Estimates, from a fitted model

# ML-estimated low-frequency dielectric constant; ML-estimated atomic volume [Å³]; ML-estimated coefficient of linear thermal expansion [10⁻⁶ K⁻¹]; ML-estimated formation enthalpy per atom [eV/atom]
KTi2TmO6 | 214 11.78 10.1 -3.4
Sr2AlPN4 | 14.8 13.14 8.9 -1.3
SmGaO3 | 19.6 11.34 9.3 -3.1
Sr0.57Ca0.43Sb10S6O10 | 36.7 19.69 15.7 -1.2
Zn6SnO8 (Fm-3m, No. 225) | 13.9 10.79 11.4 -1.8
Ba1.92Nd0.034Pr0.006Gd0.04MgSi2O7 | 8.8 15.00 10.0 -3.4
Ba0.98Sr0.02Fe2As2 | 21.5 20.5 14.0 -0.62
ScRhS3 | 17.4 17.88 10.0 -1.3
Cs2MgF4 | 7.3 19.28 28.0 -3.4
RbTbH2S2O9 | 7.2 13.26 22.9 -2.1
ZnCrO4 (C2/m, No. 12) | 9.3 12.54 10.3 -1.7
SrCaPtF8 | 5.8 14.24 19.3 -3.0
La2TmBrO4 | 16.4 18.13 12.4 -3.7
NiMoS4 | 12.8 17.74 12.9 -0.56
Gd2MnFeO6 | 21.5 11.63 9.5 -2.9
Sr5Ta2V2O15 | 19.3 14.18 9.6 -3.2
Sr2HoTaO6 | 24.8 14.06 7.9 -3.5
Ba1.96Ca0.04ZrF8 | 10.0 15.03 17.6 -4.2
K2Sc2Sb2Te5O21 | 14.6 14.88 12.5 -1.8
NaGaS2 | 9.0 22.3 16.4 -1.2
Ti0.25Zr0.25Hf0.0925C0.1575Pt0.25O2 | 19.3 12.19 2.7 -2.5
Yb2ScGaS6 | 14.8 21.5 10.9 -1.9
BiLaTeO6 (P-31c) | 24.2 15.08 7.6 -2.0
Cu6PdO8 | 10.9 10.89 8.7 -0.72
V6Fe4Ni3O24 (P1, No. 1) | 12.0 11.86 7.4 -2.0
BaIn2Te4 | 11.8 37.3 16.2 -0.9
GdEr(FeO3)2 | 27.7 11.44 9.7 -2.8
IrSe5 | 13.7 22.7 15.3 -0.26
PbTi0.3Sn0.7O3 | 328 13.44 8.8 -1.9
RbAlNb2O7 | 24.9 14.54 7.1 -2.9
SrMnI4 | 7.5 38.9 24.6 -1.3
La2MgMnO6 | 22.7 11.71 10.6 -3.2